These calculated values have been blurred a little, so none is exact

{"formula": "HfO2", "sg": "Pca21", "case": "N on O's site next to Y on Hf's site", "xc": "approximate HSE06 hybrid DFT", "remark": "N_O–Y_Hf(+4) has rearranged away from the named sites; N_O–Y_Hf(+4) may not be converged", "(4+/2+) thermodynamic transition level above the valence band edge [eV]": 1.4}
{"formula": "beta-Si3N4", "sg": "P63/m", "case": "Hf on Si's site next to a vacancy of Si", "xc": "approximate HSE06 hybrid DFT", "remark": "Hf_Si–v_Si(0) can rearrange into a lower defect; the host may rearrange around Hf_Si–v_Si(0); the host may rearrange around Hf_Si–v_Si(-1); Hf_Si–v_Si can rearrange into a lower defect", "(0/1-) thermodynamic transition level above the valence band edge [eV]": 1.59}
{"formula": "HfZrO4", "sg": "Pc", "case": "Ga on Hf's site next to Ti on Hf's site, an ordered alloy", "xc": "approximate HSE06 hybrid DFT", "(2-/3-) thermodynamic transition level above the valence band edge [eV]": 5.48}
{"formula": "sinoite (disilicon dinitride oxide)", "case": "vacancy–vacancy complex (V_N–V_Si)", "xc": "approximate HSE06 hybrid DFT", "remark": "v_N–v_Si(-1) can rearrange into a lower defect; v_N–v_Si(-2) can rearrange into a lower defect; v_N–v_Si can rearrange into a lower defect", "(1-/2-) thermodynamic transition level above the valence band edge [eV]": 2.78}
{"formula": "zircon-type ZrSiO₄", "case": "F–vacancy complex (F_O–V_Zr)", "xc": "approximate HSE06 hybrid DFT", "remark": "the host may rearrange around F_O–v_Zr(+1)", "(1+/1-) thermodynamic transition level above the valence band edge [eV]": 1.37}
{"formula": "corundum (alumina)", "case": "N–vacancy complex (N_O–V_Al)", "xc": "approximate HSE06 hybrid DFT", "remark": "N_O–v_Al can rearrange into a lower defect", "(0/1-) thermodynamic transition level above the valence band edge [eV]": 2.92}
{"formula": "cubic scandium oxide", "sg": "Ia3̄, No. 206", "case": "vacancy on the O sublattice (V_O)", "xc": "approximate HSE06 hybrid DFT", "(1+/0) thermodynamic transition level above the valence band edge [eV]": 4.27}
{"formula": "4H-SiC", "sg": "P63mc", "case": "P on C's site next to Ti on Si's site", "xc": "approximate HSE06 hybrid DFT", "(1+/0) thermodynamic transition level above the valence band edge [eV]": 1.91}
{"formula": "2H-tungsten diselenide", "case": "O–vacancy complex (O_Se–V_Se)", "xc": "approximate HSE06 hybrid DFT", "(0/1-) thermodynamic transition level above the valence band edge [eV]": 0.66}
{"formula": "α-quartz silica", "sg": "P3₂21, No. 154", "case": "S–F complex (S_O–Fᵢ)", "xc": "approximate HSE06 hybrid DFT", "remark": "S_O–F_i(+3) can rearrange into a lower defect; S_O–F_i(+3) may not be converged; the host may rearrange around S_O–F_i(+3)", "(3+/1+) thermodynamic transition level above the valence band edge [eV]": 0.57}
{"formula": "h-boron nitride", "sg": "P6₃/mmc, No. 194", "case": "C–vacancy complex (C_N–V_N)", "xc": "approximate HSE06 hybrid DFT", "remark": "C_N–v_N(0) has rearranged away from the named sites; C_N–v_N(-1) has rearranged away from the named sites", "(0/1-) thermodynamic transition level above the valence band edge [eV]": 4.65}
{"formula": "cubic diamond (carbon)", "case": "Be–Ge complex (Be_C–Ge_C)", "xc": "approximate HSE06 hybrid DFT", "remark": "at or just beyond a band edge in HSE06", "(1+/0) thermodynamic transition level above the valence band edge [eV]": 0.39}